Within ML-r2SCAN meta-GGA, Ni5SiB (P4/mmm) is found to have a formation enthalpy of -0.33 eV per atom.
LaY$_2$Sc$_{15}$Ir$_{18}$ (P-1, No. 2) was studied in ML-r2SCAN meta-GGA, where its formation enthalpy equals -1.03 eV per atom.
Within ML-r2SCAN+rVV10, Cs$_3$KBr$_4$ (I4/mmm, No. 139) is found to have a formation enthalpy of -2.01 eV per atom.
Within ML-r2SCAN+rVV10, Au2Zn3 (P3m1) is found to have a formation enthalpy of -0.18 eV per atom.
Sr$_3$BaV$_4$O$_{12}$ (P2/m, No. 10) was studied in ML-r2SCAN+U, where its formation enthalpy equals -2.93 eV per atom.
Within ML-r2SCAN meta-GGA, LaHf$_2$SbWO$_{11}$ (P2$_1$/c, No. 14) is found to have a formation enthalpy of -2.97 eV per atom.
Ba4TiNb4GaB3O22 (R-3) was studied in ML-r2SCAN meta-GGA, where its formation enthalpy equals -3.02 eV per atom.
Within ML-r2SCAN meta-GGA, KCaIrH$_6$ (F-43m, No. 216) is found to have a formation enthalpy of -0.62 eV per atom.